| Formula | Space group | Case | Method | Remark | Result |
|---|---|---|---|---|---|
| Al4GaP5 | Imm2 | Si_Ga | ML-r2SCAN with HSE06 band edges | further charges may be stable | transition level above valence band (+1/0) 2.24 eV |
| C11H12N4S2 | P-1 | - | ML-r2SCAN+rVV10 | - | hole mass 7.0 m_e |
| a-SiO2/(Tb,Li)O_x/a-HfO2 (Tb:Li = 75:25 in the interlayer) | - | - | ML-r2SCAN meta-GGA | a learned potential made the glass; this method failed a lab check; the HfO2 is largely crystalline | threshold shift -0.589 V |
| amorphous Ni96Si4 oxide | - | - | ML-r2SCAN with HSE06's shift | a learned potential made the glass; this method failed a lab check | predicted Tauc gap 3.88 eV |
| amorphous Zr0.7Sr0.3O1.24N0.31 on 4H-SiC | - | - | ML-r2SCAN with hybrid band edges | a learned potential made the glass; this method failed a lab check | electron barrier 0.11 eV |
| monolayer MoSi2N4 on ZrSiS | - | - | ML-r2SCAN+rVV10 with HSE06 band edges | this method failed a lab check | electron barrier 1.26 eV |
| Pt2Ge contact to O-terminated diamond(110) | - | - | ML-r2SCAN meta-GGA | - | interface energy 1.89 J/m² |
| 1L WSSe (S side down) on a Ti2CCl2 electrode | - | - | ML-r2SCAN+rVV10 | - | unrelaxed work of separation 0.29 J/m² |
| AlRhPr | Pnma | paired Rh-on-Al and Al-on-Rh antisites, charge: 0 | ML-r2SCAN meta-GGA | - | energy to exchange two nearby atoms 1.56 eV |
| Bi2TlNaS4 | Fmm2 | - | ML-HSE06 hybrid DFT | - | electronic permittivity 10.5 |
| SmSeBr | R-3m | - | ML-r2SCAN+rVV10 | - | mean electron effective mass 0.86 m_e |
| amorphous Pd62Si38 oxide | - | - | ML-r2SCAN+rVV10 | a learned potential made the glass | Young's modulus 63 GPa |
| AlAsO4(10-12)/ZnF2(110) | - | - | ML-r2SCAN+rVV10 | this method failed a lab check | work of separation 1.40 J/m² |
| V8Al2LuNaRb2Si14O46 | P1 | - | ML-r2SCAN+U+rVV10 | - | shear modulus 31.5 GPa |
| NbTaCa4Na6O12 | P-1 | - | ML-r2SCANh | - | predicted band gap 5.10 eV |
| TiRu(100) on top of tetragonal BaTiO3(110) | - | - | ML-r2SCAN+rVV10 with HSE06 band edges | this method failed a lab check | electron barrier 0.06 eV |